Task: estimate the ML-r2SCAN result for amorphous SiO2/HfO2 with an oxide layer of 50% Rh and 50% Ta, at 10.9×10¹⁴ cations/cm² (remark: a learned potential made the glass; this method failed a lab check; the HfO2 is largely crystalline).
Answer: ΔVth -0.371 V

Task: estimate the ML-r2SCAN result for the a-SiO₂/a-HfO₂ interface with Cs–B oxide interlayer (cation ratio 75:25) (remark: a learned potential made the glass; this method failed a lab check; the HfO2 is largely crystalline).
Answer: ΔVth -1.953 V

Task: estimate the ML-r2SCAN result for the a-SiO₂/a-HfO₂ interface with Ga–Sr oxide interlayer (cation ratio 50:50) (remark: a learned potential made the glass; this method failed a lab check; the HfO2 is largely crystalline).
Answer: ΔVth -0.619 V

Task: estimate the ML-r2SCAN result for amorphous SiO2/HfO2 with an oxide layer of 75% Sn and 25% Ta (remark: a learned potential made the glass; this method failed a lab check; the HfO2 is largely crystalline).
Answer: ΔVth -0.092 V

Q: What does ML-r2SCAN give for amorphous SiO2/HfO2 with an oxide layer of 75% Sn and 25% Th (remark: a learned potential made the glass; this method failed a lab check; the HfO2 is largely crystalline)?
A: The ΔVth is -0.100 V.

Q: What does ML-r2SCAN give for the a-SiO₂/a-HfO₂ interface with Be–Ba oxide interlayer (cation ratio 75:25) (remark: a learned potential made the glass; this method failed a lab check; the HfO2 is largely crystalline)?
A: The ΔVth is -0.417 V.

Q: What does ML-r2SCAN give for the a-SiO₂/a-HfO₂ interface with Al–C oxide interlayer (cation ratio 75:25) (remark: a learned potential made the glass; this method failed a lab check; the HfO2 is largely crystalline)?
A: The ΔVth is 0.085 V.

Task: estimate the ML-r2SCAN result for amorphous SiO2/HfO2 with an oxide layer of 75% Dy and 25% Na (remark: a learned potential made the glass; this method failed a lab check; the HfO2 is largely crystalline).
Answer: ΔVth -0.805 V

Q: What does ML-r2SCAN give for the a-SiO₂/a-HfO₂ interface with Pr–Ca oxide interlayer (cation ratio 75:25) (remark: a learned potential made the glass; this method failed a lab check; the HfO2 is largely crystalline)?
A: The ΔVth is -0.716 V.

Task: estimate the ML-r2SCAN result for the a-SiO₂/a-HfO₂ interface with Sc–Ge oxide interlayer (cation ratio 75:25) (remark: a learned potential made the glass; this method failed a lab check; the HfO2 is largely crystalline).
Answer: ΔVth -0.119 V

Q: What does ML-r2SCAN give for the a-SiO₂/a-HfO₂ interface with Ga–Tc oxide interlayer (cation ratio 50:50) (remark: a learned potential made the glass; this method failed a lab check; the HfO2 is largely crystalline)?
A: The ΔVth is -0.064 V.

Task: estimate the ML-r2SCAN result for the a-SiO₂/a-HfO₂ interface with Te–Ti oxide interlayer (cation ratio 75:25) (remark: a learned potential made the glass; this method failed a lab check; the HfO2 is largely crystalline).
Answer: ΔVth -0.784 V

Task: estimate the ML-r2SCAN result for the a-SiO₂/a-HfO₂ interface with Sr–Sc oxide interlayer (cation ratio 75:25) (remark: a learned potential made the glass; this method failed a lab check; the HfO2 is largely crystalline).
Answer: ΔVth -0.958 V

Task: estimate the ML-r2SCAN result for amorphous SiO2/HfO2 with an oxide layer of 50% Sr and 50% V (remark: a learned potential made the glass; this method failed a lab check; the HfO2 is largely crystalline).
Answer: ΔVth -0.622 V

Task: estimate the ML-r2SCAN result for the a-SiO₂/a-HfO₂ interface with Dy–Mo oxide interlayer (cation ratio 75:25) (remark: a learned potential made the glass; this method failed a lab check; the HfO2 is largely crystalline).
Answer: ΔVth -0.290 V

Q: What does ML-r2SCAN give for the a-SiO₂/a-HfO₂ interface with Be–Pr oxide interlayer (cation ratio 75:25) (remark: a learned potential made the glass; this method failed a lab check; the HfO2 is largely crystalline)?
A: The ΔVth is -0.154 V.

Task: estimate the ML-r2SCAN result for amorphous SiO2/HfO2 with an oxide layer of 75% Mo and 25% Ta (remark: a learned potential made the glass; this method failed a lab check; the HfO2 is largely crystalline).
Answer: ΔVth -0.265 V

Task: estimate the ML-r2SCAN result for the a-SiO₂/a-HfO₂ interface with Ag–Gd oxide interlayer (cation ratio 75:25) (remark: a learned potential made the glass; this method failed a lab check; the HfO2 is largely crystalline).
Answer: ΔVth -0.887 V

Task: estimate the ML-r2SCAN result for the a-SiO₂/a-HfO₂ interface with In–W oxide interlayer (cation ratio 50:50) (remark: a learned potential made the glass; this method failed a lab check; the HfO2 is largely crystalline).
Answer: ΔVth -0.205 V

Q: What does ML-r2SCAN give for amorphous SiO2/HfO2 with an oxide layer of 50% La and 50% Zr (remark: a learned potential made the glass; this method failed a lab check; the HfO2 is largely crystalline)?
A: The ΔVth is -0.400 V.

Task: estimate the ML-r2SCAN result for the a-SiO₂/a-HfO₂ interface with Po–Th oxide interlayer (cation ratio 50:50) (remark: a learned potential made the glass; this method failed a lab check; the HfO2 is largely crystalline).
Answer: ΔVth -0.785 V

Q: What does ML-r2SCAN give for amorphous SiO2/HfO2 with an oxide layer of 75% Y and 25% Pb (remark: a learned potential made the glass; this method failed a lab check; the HfO2 is largely crystalline)?
A: The ΔVth is -0.564 V.

Task: estimate the ML-r2SCAN result for a-SiO₂/(Be,Ce)Ox/a-HfO₂ (interlayer with Be:Ce = 50:50 and 3.6×10¹⁴ cations cm⁻²) (remark: a learned potential made the glass; this method failed a lab check; the HfO2 is largely crystalline).
Answer: ΔVth -0.318 V

Q: What does ML-r2SCAN give for the a-SiO₂/a-HfO₂ interface with Ta–Sn oxide interlayer (cation ratio 75:25) (remark: a learned potential made the glass; this method failed a lab check; the HfO2 is largely crystalline)?
A: The ΔVth is -0.218 V.

Task: estimate the ML-r2SCAN result for amorphous SiO2/HfO2 with an oxide layer of 50% Dy and 50% W (remark: a learned potential made the glass; this method failed a lab check; the HfO2 is largely crystalline).
Answer: ΔVth -0.214 V

Q: What does ML-r2SCAN give for the a-SiO₂/a-HfO₂ interface with In–P oxide interlayer (cation ratio 75:25) (remark: a learned potential made the glass; this method failed a lab check; the HfO2 is largely crystalline)?
A: The ΔVth is -0.190 V.

Task: estimate the ML-r2SCAN result for the a-SiO₂/a-HfO₂ interface with Be–Sr oxide interlayer (cation ratio 75:25) (remark: a learned potential made the glass; this method failed a lab check; the HfO2 is largely crystalline).
Answer: ΔVth -0.315 V

Q: What does ML-r2SCAN give for the a-SiO₂/a-HfO₂ interface with La–V oxide interlayer (cation ratio 50:50) (remark: a learned potential made the glass; this method failed a lab check; the HfO2 is largely crystalline)?
A: The ΔVth is -0.386 V.

Task: estimate the ML-r2SCAN result for the a-SiO₂/a-HfO₂ interface with Dy–Ra oxide interlayer (cation ratio 50:50) (remark: a learned potential made the glass; this method failed a lab check; the HfO2 is largely crystalline).
Answer: ΔVth -0.767 V

Q: What does ML-r2SCAN give for SiO₂/HfO₂ (amorphous, dipole layer: Po oxide, cation dose: 10.9×10¹⁴/cm²) (remark: a learned potential made the glass; this method failed a lab check; the HfO2 is largely crystalline)?
A: The ΔVth is -0.844 V.

Q: What does ML-r2SCAN give for the a-SiO₂/a-HfO₂ interface with Pm–Li oxide interlayer (cation ratio 75:25) (remark: a learned potential made the glass; this method failed a lab check; the HfO2 is largely crystalline)?
A: The ΔVth is -0.675 V.

Q: What does ML-r2SCAN give for the a-SiO₂/a-HfO₂ interface with Mo–Tl oxide interlayer (cation ratio 75:25) (remark: a learned potential made the glass; this method failed a lab check; the HfO2 is largely crystalline)?
A: The ΔVth is -0.574 V.